* Ba2Lu2ZnTe4S2 (space group P-1, no. 2), neutral Lu vacancy, Lu-rich chemical potentials: ML-r²SCAN ΔEf 6.6 eV
* Dy4Te4S3 (space group Amm2, no. 38): ML-r²SCAN (remark: without LO-TO splitting) highest Γ-point phonon frequency 300 cm^-1
* LiRb11Rh6F36 (space group P1, no. 1): ML-HSE estimated VBM–CBM gap 1.9 eV
* BaAl2Ga2Ni (space group Amm2, no. 38), neutral Ni vacancy, Ni-rich chemical potentials: ML-r²SCAN ΔEf 1.6 eV
* MgInAlO4 (space group I-4, no. 82): ML-r²SCAN electronic part of the relative permittivity at the r²SCAN level 3.1
* Nb2Cu6B2IrPt5 (space group P4/nmm, no. 129), (110) face: ML-RPBE adsorption energy of atomic oxygen at the GGA-RPBE level -0.9 eV
* Ba4InSbO8 (space group Cmmm, no. 65), (010) face: ML-r²SCAN valence band maximum below the vacuum level 3.7 eV
* amorphous SiO2/HfO2 with an oxide layer of 75% Be and 25% Te: ML-r²SCAN (remark: a learned potential made the glass; this method failed a lab check; the HfO2 is largely crystalline) threshold-voltage change (ΔVTH) -0.11 V
* HfNb on amorphous Al2O3: ML-r²SCAN (remark: a learned potential made the glass) W_sep (unrelaxed) 3.6 J/m2
* Na2Zn3SiAs4 (space group C222): ML-HSE estimated VBM–CBM gap 0.8 eV
* SrF2(111)–Rh(111) interface: ML-r2SCAN+rVV10 (remark: this method failed a lab check) work of separation W_sep 0.6 J/m2
* BaVSe4 (space group P21/c, no. 14): ML-r²SCAN shear modulus of elasticity 15 GPa
* Sc7Nb15AlCo (space group I-43m): ML-r²SCAN estimated VBM–CBM gap 0.0 eV
* trigonal TiTe2(0001) on top of paraelectric BaAl2O4(0001): ML-r2SCAN+rVV10 with HSE06 band edges (remark: this method failed a lab check) electron Schottky barrier 3.8 eV
* Cs2Np2O7 (space group C2/m, no. 12): ML-r²SCAN shear modulus of elasticity 24 GPa
* MgSi5P2 (space group P-4m2): ML-HSE estimated VBM–CBM gap 0.9 eV
* AlN(11−20)–Au(001) interface: ML-r2SCAN+rVV10 (remark: this method failed a lab check) work of separation W_sep 1.5 J/m2
* In2AlN3 (space group Cmc21, no. 36), Sn-on-In substitution: ML-r2SCAN with HSE06 band edges (remark: further charges may be stable) (0/-1) level relative to the valence band maximum 2.5 eV
* diamond-type C(001)–Pd(001) interface: ML-r2SCAN+rVV10 with HSE06 band edges electron Schottky barrier 4.5 eV
* Ca2ZrNbO6 (space group Fm-3m, no. 225), (111) face: ML-r²SCAN surface energy 1.3 J/m2
* BaSi4O9 (space group P-6c2, no. 188), C-on-Ba substitution: ML-DD-RSH-CAM (remark: further charges may be stable) (+1/0) level relative to the valence band maximum 3.2 eV
* film of tetragonal Bi2O2Se(112) on rhombohedral Bi2Se3(0001): ML-r2SCAN+rVV10 with HSE06 band edges valence band offset (Bi2O2Se relative to Bi2Se3) 0.5 eV
* β-Al1.25Ga0.75O3/β-Al1.5In0.25Ga0.25O3 on β-Al0.75Ga1.25O3(−201): an ML model of a dielectric-dependent hybrid + SOC (remark: this method failed a lab check) conduction band offset (β-Al1.5In0.25Ga0.25O3 relative to β-Al1.25Ga0.75O3) -0.1 eV
* Tl3Bi2SbS6 (space group C2/m, no. 12): ML-r2SCAN+rVV10 average electron effective mass 0.18 m0
* Ni4Sn3 (space group I-43d): ML-r²SCAN intraband plasma frequency 3.7 eV
* MoCr3 (space group P-6m2, no. 187), neutral Mo vacancy, Mo-rich chemical potentials: ML-r²SCAN ΔEf 2.5 eV
* Na2IrH7 (space group C2/c, no. 15): ML-r²SCAN estimated VBM–CBM gap 4.3 eV
* amorphous Ga12Se88: ML-r²SCAN (remark: a learned potential made the glass) total dielectric constant (electronic + ionic) 10
* TlAgB2Cl8 (space group R-3, no. 148): ML-r2SCAN+rVV10 (remark: without LO-TO splitting) highest Γ-point phonon frequency 747 cm^-1
* cubic TaC(100) on a rhombohedral RbLuO2(0001) substrate: ML-r2SCAN+rVV10 (remark: this method failed a lab check) work of separation W_sep 0.3 J/m2
* LaAlSi2 (space group P-3m1), Al and Si on each other's sites, charge: 0: ML-r²SCAN close anti-site pair energy 1.1 eV
* AlHfF7 (space group C2/m, no. 12), (11-1) face, from the bulk band edges: ML-HSE valence band maximum below the vacuum level 12.1 eV